Formula & Space group & Method & Result \\
\hline
Ca2SnS4 & Fd-3m & ML-r²SCAN & ε∞ (r2SCAN) 5.48 \\
LuHf₂TiN₅ & No. 36 & ML-r²SCAN & ε∞ (r2SCAN) 10.4 \\
Rb2KZn2F7 & C2/m & ML-HSE06 & electronic dielectric constant 2.13 \\
La₂Si₂N₄S & No. 9 & ML-r²SCAN & electronic dielectric constant 5.84 \\
AgZnBiTe₃ & No. 122 & ML-r²SCAN & ε∞ (r2SCAN) 13.4 \\
rubidium calcium carbonate fluoride & No. 189 & ML-r²SCAN & electronic dielectric constant 2.35 \\
BiCuS2 & R-3m & ML-HSE06 & electronic dielectric constant 8.6 \\
K2SrP2O7 & P21/c & ML-HSE06 & electronic dielectric constant 2.36 \\
CsRb₃Mn₂O₄ & No. 4 & ML-HSE06 & electronic dielectric constant 3.21 \\
CdCuAl₄O₈ & No. 11 & ML-HSE06 & electronic dielectric constant 3.43 \\
Ca₄Te₃S & No. 115 & ML-r²SCAN & ε∞ (r2SCAN) 3.98 \\
Ti₂SnO₆ & No. 162 & ML-r2SCAN+U and HSE06 & electronic dielectric constant 5.16 \\
K₃Si(PO₃)F₆ & No. 194 & ML-r²SCAN & electronic dielectric constant 2.04 \\
K₂MnSi₄O₁₀ & No. 2 & ML-HSE06 & electronic dielectric constant 2.35 \\
Li3SnP7 & P21/m & ML-r²SCAN & electronic dielectric constant 9.3 \\
Y₃InO₆ & No. 148 & ML-HSE06, on the structure from r2SCAN & electronic dielectric constant 3.61 \\
GeSi₃C₄ & No. 121 & ML-r²SCAN & electronic dielectric constant 6.96 \\
Tl₅Sn₃Ge₂F₁₅ & No. 161 & ML-r²SCAN & electronic dielectric constant 3.44 \\
Cs2NaBiCl6 & Fm-3m & ML-r²SCAN & ε∞ (r2SCAN) 2.98 \\
RbBiCu₂F₈ & No. 97 & ML-HSE06 & electronic dielectric constant 2.47 \\
LiMgAlP₂ & No. 113 & ML-r2SCANh & electronic dielectric constant 6.66 \\
Ag₂ScInS₄ & No. 82 & ML-HSE06 & electronic dielectric constant 5.47 \\
Mg5Ba2Se3I8 & P-3m1 & ML-r²SCAN & ε∞ (r2SCAN) 4.22 \\
C15H12O2 & P21 & ML-HSE06 & electronic dielectric constant 3.01 \\